Surrogate-model predictions

crystal, method, remark, result
cubic Rb₂Se(111) with a β-TeO₃(0001) overlayer, ML-predicted r2SCAN+rVV10, -, ideal work of separation (W_sep) 0.8 J m-2
tetragonal W₂B(211) with a β-Mo₂N(001) overlayer, ML-predicted r2SCAN+rVV10, -, ideal work of separation (W_sep) 4.2 J m-2
Ag(111)/B-terminated ZrB₂(0001) (aluminium diboride structure), ML-predicted r2SCAN+rVV10, "this method has passed no lab check, and failed one on pairs that react", separation work 2.9 J m-2
hexagonal Zn(0001) with a rhombohedral Bi₃Se₄(0001) overlayer, ML-predicted r2SCAN+rVV10, -, ideal work of separation (W_sep) 0.4 J m-2
rhombohedral NaInS₂(101̄4) with a tetragonal W₂B(001) overlayer, ML-predicted r2SCAN+rVV10, this method failed a lab check: work of separation, ideal work of separation (W_sep) 2.3 J m-2
rhombohedral La₄Ti₃O₁₂(101̄4) with a cubic LaRu₂(100) overlayer, ML-predicted r2SCAN+rVV10, this method failed a lab check: work of separation, ideal work of separation (W_sep) 1.9 J m-2
hexagonal TaS₂(0001) with a hexagonal PdTe(101̄0) overlayer, ML-predicted r2SCAN+rVV10, -, ideal work of separation (W_sep) 0.4 J m-2
tetragonal HgI₂(001) with a cubic Co₂MnGa(100) overlayer, ML-predicted r2SCAN+rVV10, this method failed a lab check: work of separation, ideal work of separation (W_sep) 1.3 J m-2
P63/mmc Tc(10-11) on P42/mnm CrO2(110), ML-predicted r2SCAN+rVV10, -, ideal work of separation (W_sep) 3 J m-2
cubic CdSe(100) with a tetragonal FeGa₃(001) overlayer, ML-predicted r2SCAN+rVV10, -, ideal work of separation (W_sep) 1.8 J m-2
R-3c LaAlO3(10-14) on Pm-3m Rb3AuO(100), ML-predicted r2SCAN+rVV10, -, ideal work of separation (W_sep) 0.9 J m-2
R-3c Zr3O(0001) on P63/mmc Re(0001), ML-predicted r2SCAN+rVV10, -, ideal work of separation (W_sep) 5 J m-2
rhombohedral Ni₃Se₂(011̄2) with a hexagonal PtSn(101̄1) overlayer, ML-predicted r2SCAN+rVV10, -, ideal work of separation (W_sep) 1.3 J m-2
orthorhombic V₆Si₅(110) with a rhombohedral PdCoO₂(0001) overlayer, ML-predicted r2SCAN+rVV10, -, ideal work of separation (W_sep) 5.1 J m-2
zinc-blende AlSb(100) with a cubic CsF(100) overlayer, ML-predicted r2SCAN+rVV10, -, ideal work of separation (W_sep) 0.8 J m-2
triclinic HfZrO₄(001) [baddeleyite (001)] with a scheelite-type CaZnF₄(001) overlayer, ML-predicted r2SCAN+rVV10, -, ideal work of separation (W_sep) 2.2 J m-2